None of the values below was calculated or measured; each is a machine-learned estimate of what the named method would yield. Some random noise has been added.

For Zn on SiGe(001) with Mo at an interstitial site at the interface (remark: an idealized interface), the surrogate r2SCAN interfacial dopant segregation energy is about -2.07 eV.
Checked the surrogate r2SCAN+rVV10 relaxed adhesion energy (work per area to split the interface, minimized over which surface keeps the impurity) for Cu(001) on TaN-ended ε-Fe2N-type Ta2N(-12-11) with N at an areal density of 2.9 nm^-2 trapped beneath the film (remark: this method has passed no lab check, and failed one on pairs that react) and got 2.5 J/m².
The table lists the surrogate r2SCAN work of separation (relaxed separated slabs minus the joined interface, per unit area, with the impurity on its preferred side) for an overlayer of TiN(001) on CoSi(110) (FeSi structure) with N at a dose of 6.5e14 cm^-2 at the buried interface (remark: not checked against measurements) as 0.9 J/m2.
For silicon containing Hf at an interstitial site attached to a vacancy with two S on neighbouring lattice sites, the interstitial trapping energy (energy before capture minus energy after, neutral charge states throughout) at the surrogate HSE06 level of theory is 2.64 eV.
In surrogate HSE06, the defect binding energy (pair and separate parts all uncharged, positive means bound) associated with the first-neighbour pair formed by an interstitial Mn atom and an interstitial Au atom in Ge (Fd-3m) is 1.09 eV.
